| Crystal | Symmetry | System | Functional | Remark | Result |
|---|---|---|---|---|---|
| Nd2Cd6O9 | P-31m | - | ML-hybrid DFT (HSE06) | - | electronic permittivity 4.52 |
| MoAl6O12 | R-3 | (0001)-oriented surface | ML-DFT (r2SCAN) | - | ionization energy 7.53 eV |
| amorphous Ga63Zr25Ta9Bi3 oxide | - | - | ML-r²SCAN+rVV10 | a learned potential made the glass | density 5.72 g/cm³ |
| HfGa2Ag3Mo2 | I4/mmm | - | ML-r²SCAN, from the Fermi surface | - | mean plasma frequency 4.15 eV |
| HfZrTiAlSb2 | Pnma | - | ML-r²SCAN, quasi-harmonic to first order | - | mean linear thermal expansion at 300 K by r2SCAN 9.7 10⁻⁶/K |
| Ag(001) on Li3PO4(110) | - | - | ML-r²SCAN+rVV10 with HSE06 band edges | - | electron barrier 4.61 eV |
| Rh3Pt7 | C2/m | - | ML-DFT (r2SCAN) | - | predicted band gap 0.00 eV |
| Ca2BiAsO6 | C2 | - | ML-hybrid DFT (HSE06) | - | predicted band gap 3.84 eV |